ML estimates for possibly hypothetical materials

According to an ML model of a dielectric-dependent hybrid with spin–orbit coupling, a strontium titanate/calcium stannate heterostructure, strained to KSbO3 (001) (remark: this method failed a lab check) has a VBM of SrTiO3 relative to CaSnO3 of 1.09 eV. According to an ML model of a dielectric-dependent hybrid with spin–orbit coupling, PbGeO3/LaScO3 on Ba0.5Sr0.5TiO3(001) (remark: this method failed a lab check) has a VBM of PbGeO3 relative to LaScO3 of 0.66 eV.